Mg replacing Al (MgAl) in Al2GeTe [I-42d] was studied in ML-r²SCAN+rVV10 with HSE06 band edges (remark: further charges may be stable), where its E(−/0) - E_VBM equals 0.36 eV.

Within ML-DFT (r2SCAN), Sb at infinite dilution in face-centered cubic Au is found to have a solution energy E_sol (elemental solute reference) of 0.60 eV.

Ca3Te2Se [Cc] was studied in ML-r²SCAN and r²SCAN+rVV10, where its electronic contribution to the dielectric constant equals 4.01.

Ge replacing Se (GeSe) in Li8SeSO10 [Fmm2] was studied in ML-hybrid DFT (HSE06) (remark: further charges may be stable), where its E(−/0) - E_VBM equals 1.42 eV.

SrBa2GeSe4 [P2/m] was studied in ML-r²SCAN+rVV10 (remark: without LO-TO splitting), where its top zone-centre optical mode equals 178 cm⁻¹.

Within ML-DFT (r2SCAN), Mg5AlCu6NiAu4 [P2/m] is found to have an E_f of -0.28 eV per atom.

Within ML-r²SCAN+rVV10, a neutral Cs vacancy (VCs) in Cs9SbO3 [Pm-3m] (Cs-rich) is found to have an E_f of 0.83 eV.

A (11-20) slab of K2Ga2Te3 [R32] (from the bulk band edges) was studied in ML-DFT (r2SCAN), where its ionization energy equals 4.04 eV.

amorphous Ge17Se54S29 was studied in ML-r²SCAN+rVV10 (remark: a learned potential made the glass), where its ρ equals 3.57 g cm⁻³.

Immm V3B4(110) on P63/mmc SrIn2P2(0001) was studied in ML-r²SCAN+rVV10 (remark: this method failed a lab check), where its ideal work of separation equals 2.24 J m-2.

crystalline Ta3PdC4/a-ZrO2 was studied in ML-DFT (r2SCAN) (remark: a learned potential made the glass; this method failed a lab check), where its effective work function equals 4.07 eV.

AgAl/a-ZrO2, with 4.5 O/nm² at the interface was studied in ML-DFT (r2SCAN) (remark: a learned potential made the glass; this method failed a lab check), where its effective work function equals 3.76 eV.

Within ML-r²SCAN with HSE06 band edges, Ir on Si's site in Al2Si2O7 [Fd-3m] (in the growth that favours it most) (remark: further charges may be stable) is found to have an energy of defect formation with the Fermi level at the gap centre of 1.78 eV.

Within ML-r²SCAN+rVV10, Rb2LiPSe4 [P-1] (at T = 300 K) is found to have a lattice thermal conductivity without isotope scattering of 0.49 W/(m·K).

Within ML-r²SCAN+rVV10, a (001) slab of CuSeO3 [C2/m] is found to have an ionization energy of 5.94 eV.

Within ML-r²SCAN+rVV10 with HSE06 band edges, Fm-3m NaCl(100) on I4/mmm Ba2HfS4(001) is found to have a valence-band edge of the film above that of the substrate of -2.62 eV.